amorphous Zr57Sr22Hf21 oxynitride with 29% N by ML-r²SCAN+rVV10 (remark: a learned potential made the glass) → formation energy -2.99 eV/atom
amorphous Nb52Hf48 oxide by ML-r²SCAN+rVV10 (remark: a learned potential made the glass) → formation energy -3.24 eV/atom
glassy 38.9Ta₂O₅-38.9SiO₂-22.2HfO₂ (mol%) by ML-r²SCAN+rVV10 (remark: a learned potential made the glass) → formation energy -3.10 eV/atom
melt-quenched amorphous Fe₅₆Co₁₇Ta₄P₂₃ by ML-DFT-r2SCAN (remark: a learned potential made the glass) → formation energy -0.16 eV/atom